ML estimates (not first-principles results):

We ran ML-HSE06 on MgAg$_2$Sb$_2$Te$_2$P$_2$ (space group C222) and found that its electronic contribution to the dielectric constant is 16.
When Rb$_2$Y$_3$PaInSe$_9$ (space group Pccn) is calculated with ML-HSE06, the electronic contribution to the dielectric constant is 5.3.
We ran ML-r2SCAN and r2SCAN+rVV10 on Na2SnSe3 (space group Cc) and found that its electronic contribution to the dielectric constant is 4.8.
When nickelaustinite (CaNi(AsO$_4$)(OH)) is calculated with ML-HSE06, the electronic contribution to the dielectric constant is 3.2.
We ran ML-r²SCAN on Sr8Zr3TiSn4O24 (space group I41/amd) and found that its ion-clamped dielectric constant (r²SCAN) is 4.1.
We ran ML-r2SCAN and r2SCAN+rVV10 on PbGa2Br4 (space group Cmmm) and found that its electronic contribution to the dielectric constant is 5.3.
We ran ML-HSE06 on LiFeAs$_2$S$_7$ (space group C2) and found that its electronic contribution to the dielectric constant is 5.9.
When YSiS3 (space group P-31m) is calculated with ML-r²SCAN, the ion-clamped dielectric constant (r²SCAN) is 5.3.
When BaCaHf$_2$MgO$_7$ (space group P-3) is calculated with ML-HSE06, the electronic contribution to the dielectric constant is 3.7.
When FePdAs$_2$Se$_2$ (space group P2$_1$) is calculated with ML-r²SCAN, the ion-clamped dielectric constant (r²SCAN) is 24.
When Sr$_2$Mg$_7$Fe$_6$O$_{17}$ (space group C2) is calculated with ML-r2SCAN+U and HSE06, the electronic contribution to the dielectric constant is 4.2.
We ran ML-HSE06 on LaHfSbO$_6$ (space group P312) and found that its electronic contribution to the dielectric constant is 3.6.
When ordered Ba$_{0.25}$Ca$_{0.75}$F$_2$ (space group Pm-3m) is calculated with ML-r²SCAN, the electronic contribution to the dielectric constant is 2.2.
When SrCaFe$_2$O$_5$ (space group P-1) is calculated with ML-HSE06, the electronic contribution to the dielectric constant is 4.2.
When Ga$_2$AlAsP$_3$H$_3$ (space group Cmc2$_1$) is calculated with ML-HSEsol, the electronic contribution to the dielectric constant is 6.7.
We ran ML-r2SCAN and HSE06 on MnS (manganous sulfide) (space group Fm-3m) and found that its electronic contribution to the dielectric constant is 6.9.
When Zr$_3$TeO$_8$ (space group Pc) is calculated with ML-r²SCAN, the electronic contribution to the dielectric constant is 4.9.
We ran ML-HSE06 on YSbSe$_3$ (space group P2$_1$/m) and found that its electronic contribution to the dielectric constant is 8.
We ran ML-HSE06 on Na$_6$Mg$_7$H$_{22}$Ir$_2$ (space group Ima2) and found that its electronic contribution to the dielectric constant is 3.8.
We ran ML-r2SCAN and r2SCAN+rVV10 on KLiSn$_2$Te$_3$ (space group P6$_3$mc) and found that its electronic contribution to the dielectric constant is 12.
We ran ML-HSE06 on Na$_2$ZrSe$_3$ (space group C2/m) and found that its electronic contribution to the dielectric constant is 6.2.
When GdScSe3 (space group Pnma) is calculated with ML-HSE06, the electronic contribution to the dielectric constant is 8.
We ran ML-r²SCAN on Be$_2$ZnBr$_3$F$_3$ (space group P6$_3$/mmc) and found that its electronic contribution to the dielectric constant is 2.7.
When Cr$_3$Ga$_2$RhF$_{21}$ (space group P-4m2) is calculated with ML-HSE06, the electronic contribution to the dielectric constant is 2.6.
When K2ZrTeS2 (space group Cmcm) is calculated with ML-r²SCAN, the electronic contribution to the dielectric constant is 4.9.
We ran ML-HSE06 on MnAlF$_5$ (space group C2/c) and found that its electronic contribution to the dielectric constant is 2.0.
We ran ML-HSE06 on Ag2AuVTe4 (space group P-42m) and found that its electronic contribution to the dielectric constant is 7.9.
When BaSc$_{12}$Mn$_3$Cu$_4$Se$_{24}$ (space group Cmcm) is calculated with ML-r2SCAN and r2SCAN+rVV10, the electronic contribution to the dielectric constant is 9.
When Ge$_3$Se$_4$ (space group P3) is calculated with ML-r²SCAN, the ion-clamped dielectric constant (r²SCAN) is 8.
When zircon-type thulium(III) phosphate is calculated with ML-HSE06, the electronic contribution to the dielectric constant is 3.0.
When K$_2$Fe$_2$O(MnO$_3$)$_2$ (space group P321) is calculated with ML-HSE06, on the structure from r2SCAN+U, the electronic contribution to the dielectric constant is 3.7.
We ran ML-HSE06 on orthorhombic WBr3F3 (space group Pnma) and found that its electronic contribution to the dielectric constant is 3.5.